Estimates for ideal, clean interfaces

| compound | theory | remark | work of separation [J/m²] |
|---|---|---|---|
| Ta2C(0001) [P-3m1] on SrMoO4(101) [I41/a] | ML-r2SCAN+rVV10 | this method failed a lab check: work of separation | 1.04 |
| Co(0001) [P63/mmc] on V(100) [Im-3m] | ML-r2SCAN+rVV10 | - | 4.45 |
| Ir(001)/N-terminated ε-Fe2N-structured Ta2N(0001) | ML-r2SCAN+rVV10 | this method has passed no lab check, and failed one on pairs that react | 3.43 |
| P63/mcm Nb5N6(10-10) on I41/a CaWO4(001) | ML-r2SCAN+rVV10 | this method failed a lab check: work of separation | 2.02 |
| Cmcm LaRh(001) on Fm-3m Ag(111) | ML-r2SCAN+rVV10 | - | 1.9 |
| La(111) [Fm-3m] on PaIr3(111) [Pm-3m] | ML-r2SCAN+rVV10 | - | 3.41 |
| LaPb3(110) [Pm-3m] on LiPb(11-20) [R-3m] | ML-r2SCAN+rVV10 | - | 1.01 |
| BaMoO3(110) [Pm-3m] on BN(110) [F-43m] | ML-r2SCAN+rVV10 | this method failed a lab check: work of separation | 1.52 |
| TlCl(110) [Pm-3m] on Bi2In4S9(001) [P21/m] | ML-r2SCAN+rVV10 | - | 0.59 |
| SrN2O6(110) [Pa-3] on Cu2GeSe3(010) [Cc] | ML-r2SCAN+rVV10 | - | 0.27 |
| CdSe(100) [F-43m] on CaGa2As2(11-20) [R-3m] | ML-r2SCAN+rVV10 | - | 0.69 |
| Cmcm TlI(001) on Fm-3m YN(100) | ML-r2SCAN+rVV10 | - | 0.47 |